Predictions of a model fitted to DFT:

formula & symmetry & system & theory & remark & result \\
\hline
In0.5625Al0.1875Ga0.25As0.9375P0.0625/Si0.09375Ge0.90625 on Ge(110) & - & - & ML-HSE06 + SOC & this method failed a lab check & hole barrier from the first layer into the second -0.40 eV \\
In₀.₃₇₅Al₀.₁₈₇₅Ga₀.₄₃₇₅As₀.₅₆₂₅Sb₀.₄₃₇₅/In₀.₅Al₀.₅As₀.₆₂₅Sb₀.₃₇₅, strained to InP (110) & - & - & ML-HSE06 + SOC & this method failed a lab check & hole barrier from the first layer into the second 0.13 eV \\
BaCO₃ & Pnma, #62 & O vacancy & ML-HSE & further charges may be stable & transition level above valence band (0/-1) 6.03 eV \\
CsCo2P6O18 & C2/m & (11-2) surface & ML-r²SCAN & - & work function 6.70 eV \\
Be₄Pt₅Na & Pmmm, #47 & - & ML-r²SCAN & - & plasma frequency 5.89 eV \\
TiSb & Fm3̄m, #225 & - & ML-PBEsol + SOC & - & resistivity at 300 K 40.5 μΩ cm \\
Zn₁₀LaCa & P4, #75 & - & ML-r²SCAN & - & plasma frequency 4.52 eV \\
InGaAs (In fraction 0.9375)/In₀.₁₂₅Al₀.₇₅Ga₀.₁₂₅As₀.₁₈₇₅Sb₀.₈₁₂₅, strained to InP (001) & - & - & ML-HSE06 + SOC & this method failed a lab check & electron barrier from the first layer into the second 1.09 eV \\
Mn2PtGa & P4mm & (103) surface & ML-r²SCAN & - & work function 4.43 eV \\
Ti & P63/mmc & dilute Sn solute & ML-r²SCAN & - & heat of solution from its element -1.10 eV \\
crystalline ScZrN₂/a-ZrO₂ stack, interfacial oxygen 4.5 nm⁻² & - & - & ML-r²SCAN & a learned potential made the glass & unrelaxed work of separation 5.39 J/m² \\
HfTe₂/ML h-BN contact & - & - & ML-r²SCAN+rVV10 & - & unrelaxed work of separation 0.25 J/m² \\
ScGaCO & P63mc & - & ML-r²SCAN & - & electronic permittivity 7.47 \\
(011̄2) Rh₃Pr₂Si surface & R3̄m, #166 & - & ML-r²SCAN & - & work function 3.24 eV \\
amorphous 73.9In₂O₃·15.7WO₃·10.4MgO & - & - & ML-r²SCAN+rVV10 & a learned potential made the glass & formation energy -1.90 eV/atom \\
amorphous Fe₈₀Ta₂₀ & - & - & ML-r²SCAN & a learned potential made the glass; the modulus is about 15% above a fully relaxed glass's & Young's modulus 151 GPa \\
BaZrO₃/K₀.₅Ag₀.₅NbO₃, strained to SrTiO₃ (001) & - & - & an ML model of a dielectric-dependent hybrid + SOC & this method failed a lab check & hole barrier from the first layer into the second -0.68 eV \\
β-(Al₀.₆₂₅Ga₀.₃₇₅)₂O₃/β-Al₁.₂₅In₀.₅Ga₀.₂₅O₃, strained to β-Al₁.₅Ga₀.₅O₃ (001) & - & - & an ML model of a dielectric-dependent hybrid + SOC & this method failed a lab check & electron barrier from the first layer into the second -0.89 eV \\
InGaN (In fraction 0.1875)/In₀.₁₂₅Al₀.₄₃₇₅Ga₀.₄₃₇₅N, strained to GaN (0001) & - & - & ML-HSE06 + SOC & this method failed a lab check & electron barrier from the first layer into the second 0.65 eV \\
amorphous 72ZnO·28ZrO₂ & - & - & ML-r²SCAN+rVV10 & a learned potential made the glass & density 5.52 g/cm³ \\
HfLiAsS₄ & Imma, #74 & - & ML-r²SCAN & - & hole mass 0.60 m_e \\
Pd₂Ag₁₂Al₇Mg₄ & P4/mmm, #123 & - & ML-r²SCAN & - & shear modulus 35.6 GPa \\
Ta & Im-3m & dilute Fe solute & ML-r²SCAN & - & heat of solution from its element 0.37 eV \\
Ga & Fm-3m & dilute Nb solute & ML-r²SCAN & - & heat of solution from its element -0.50 eV \\
BiNbO₄ & Pna2₁, #33 & - & ML-r²SCANh & - & electronic permittivity 5.49 \\
SiO₂ & Pbcn, #60 & F incorporated on the O sublattice & ML-HSE & further charges may be stable & transition level above valence band (+1/0) 6.70 eV \\
epsilon-Fe2N-type V₂C & - & - & ML-GGA-PBEsol & - & formation energy -0.56 eV per atom \\
Be(101̄1) (P6₃/mmc)/Cr(111) (Im3̄m) stack & - & - & ML-r²SCAN+rVV10 & this method failed a lab check & work of separation 3.68 J/m² \\
NbZrYB₆ & R3m, #160 & - & ML-r²SCAN & - & shear modulus 222 GPa \\
Al(100)/ML PtS₂ contact & - & - & ML-r²SCAN+rVV10 & - & unrelaxed work of separation 0.82 J/m² \\
Sr2YAlS5 & Cmc21 & - & ML-r²SCAN & - & static dielectric constant 12.0 \\
Ba9As2Se6 & Pnnm & (110) surface & ML-r²SCAN+rVV10 & - & surface energy 0.58 J/m² \\